Compound  Symmetry  Functional  Remark  Result
SiGe(001) contacted by La3Se4  -  ML-r2SCAN with HSE06 band edges  this method failed a lab check  n-type barrier height 0.4 eV
Pd3Ag2Au6  C2/m  ML-r²SCAN  -  ΔEf -0.1 eV per atom
Ra2In3Fe3O11  Pnnm  ML-r²SCAN  -  rigidity modulus 51 GPa
PtAl2  Pnma  ML-r²SCAN  -  rigidity modulus 60 GPa
amorphous Al0.73Si0.27O1.492N0.095  -  ML-r2SCAN+rVV10  a learned potential made the glass  formation energy per atom -3.0 eV per atom
CuPd(110) on YAlO3(001) (orthorhombic perovskite structure)  -  ML-r2SCAN+rVV10  this method failed a lab check  W_sep 1.5 J/m^2
TaOsSi (1 0 2)  Pnma  ML-r²SCAN  -  γ_surf 2.7 J/m^2
amorphous (Ta2O5)0.414(ZrO2)0.496(La2O3)0.09  -  ML-r2SCAN+rVV10  a learned potential made the glass  formation energy per atom -3.3 eV per atom